These notes report only estimates from a machine-learned model of what the named methods would give, not calculations or measurements. Some random noise has been added.

Within the ML-predicted r2SCAN approximation, the relaxed work of separation (impurity left on the energetically preferred surface) for the Bi(0001)/wurtzite-type GaN(10-10) boundary decorated with 1.3e15 atoms/cm² of B (remark: not checked against measurements) takes the value about 0.6 J/m².
Applied to Ni(111)/zircon-type HfSiO4(100) with 7.7 atoms of N per square nanometre between film and substrate (remark: this method failed a lab check: a work of adhesion's change between two substrates), ML-predicted r2SCAN+rVV10 gives the impurity-modified work of separation as 1.1 J/m².
Going by ML-predicted r2SCAN, the work of separation for the Rh(001)/CaF2(111) (fluorite structure) stack with 10.8 atoms/nm² of O between the layers (remark: not checked against measurements) should be about 0.1 J/m2.
What does ML-predicted r2SCAN+rVV10 give for the relaxed work of separation of Rh(111) on rock salt-type LiF(001) with an amount of S equivalent to 0.43 ML between them (remark: this method failed a lab check: a work of adhesion's change between two substrates)? 0.5 J/m².
The ML-predicted r2SCAN+rVV10 separation energy per unit area (after relaxation, impurity kept on the side that minimizes the energy) for Sn(100) deposited over 4.3 Cr atoms per square nanometre on KCl(001) (rock salt structure) (remark: this method failed a lab check: a work of adhesion's change between two substrates) is about 0.4 J/m2.
